# Learned estimates of DFT results for real and hypothetical materials (not calculations)

Cu1 Ge2 Pr2 (No. 127) by ML-r2SCAN meta-GGA → modulus of rigidity (G) 43 GPa